According to ML-r2SCAN, Fe at infinite dilution in zirconium (space group I41/amd, #141) has a ΔH_sol (elemental solute reference) of 0.86 eV.

At the ML model of a dielectric-dependent hybrid with spin–orbit coupling level, La0.5Y0.5InO3/KTa0.5Nb0.5O3 on SrTiO3(001) (remark: this method failed a lab check) shows a conduction band offset ΔEc (positive if lower in La0.5Y0.5InO3) of -1.85 eV.

At the ML-r2SCAN level, the (20-1) surface of EuTi(PO4)2 (space group C2) shows a work function φ of 4.69 eV.

According to ML-r2SCAN, the AlN(0001)/NiBi2 interface has an interfacial energy γ of 2.01 J m⁻².

At the ML-r²SCAN with HSE06 band edges level, the CdSe(10-10)/RhSn2 interface (remark: this method failed a lab check) shows an n-SBH of 0.01 eV.

At the ML-HSE06 level, a H interstitial in Li6Ti19Al2Te39O5 (space group P-1, #2) (remark: further charges may be stable) shows a (0/+) defect level above the top of the valence band of 0.62 eV.

At the ML-r²SCAN with hybrid band edges level, amorphous Ta0.8Nb0.2O1.52N0.65 on SiGe3 (remark: a learned potential made the glass; this method failed a lab check) shows a conduction band offset (CBO, Ta0.8Nb0.2O1.52N0.65 minus SiGe3) of 0.62 eV.

According to ML-r²SCAN+rVV10 with HSE06 band edges, a film of CsF(110) on RuSb2(010) has a valence band offset ΔEv (positive if lower in RuSb2) of -2.53 eV.

At the ML-r²SCAN+rVV10 with HSE06 band edges level, a Ti2AlC(0001)/SrSnO3(010) stack (remark: this method failed a lab check) shows an n-SBH of -0.17 eV.

According to ML-r²SCAN+rVV10, a PtSe2(0001)/LaYO3(100) stack (remark: this method failed a lab check) has a work of interfacial separation of 0.40 J m⁻².

According to ML-r2SCAN, amorphous Fe47Co38B15 (remark: a learned potential made the glass) has an E_form of 0.03 eV/atom.

According to ML-r2SCAN, Mg2VSbO6 (space group R3, #146) has a me* of 8.8 mₑ.

According to ML-r²SCAN+U, K2NiF5 (space group Pnma, #62) has a me* of 9.9 mₑ.

According to ML-r²SCAN+rVV10, C18H10Ca2NiO14 (space group P-1, #2) has an E_form of -0.90 eV/atom.

At the ML-r2SCAN level, Ca4O3 (space group R-3m, #166) shows a predicted VBM–CBM gap of 0.00 eV.

At the ML-r2SCAN level, a pair of Si_Ca and Ca_Si antisite defects in BaCaSi2 (space group Amm2, #38) (charge: 0) shows a defect formation energy E_form of a closely spaced antisite pair of 3.48 eV.

According to ML-r²SCAN+rVV10, Ti8Sn3BiTe10As2 (space group P3m1, #156) has an E_form of -0.69 eV/atom.

According to ML-r2SCAN, a neutral missing Mn atom in Mn2HfS4 (space group P4122, #91) (Mn-rich conditions) has a ΔEf of 2.92 eV.

At the ML-r²SCAN+rVV10 with HSE06 band edges level, an YZn(100)/AgAlTe2(110) stack (remark: this method failed a lab check) shows an n-SBH of 0.73 eV.

According to ML-r2SCAN, amorphous Al62Si32Ti6 oxide (remark: a learned potential made the glass) has a predicted bandgap with tail states of 3.25 eV.

At the ML-r2SCAN level, BeGa4O6(OH)2(100) surface (space group P21, #4) shows an ionization energy of 7.13 eV.

According to ML-r2SCAN, the amorphous SiO2/HfO2 interface modified by an oxide layer of 75 at.% Ba and 25 at.% Ge on a cation basis (remark: a learned potential made the glass; this method failed a lab check; the HfO2 is largely crystalline) has a shift in threshold voltage of -1.127 V.

At the ML-r2SCAN level, Rb3K3HgF8 (space group R-3m, #166) shows a predicted VBM–CBM gap of 3.82 eV.

At the ML-r²SCAN+rVV10 level, Sr2Ca(Se4)(OH)6·6H2O (space group P-1) shows an effective hole mass of 4.1 mₑ.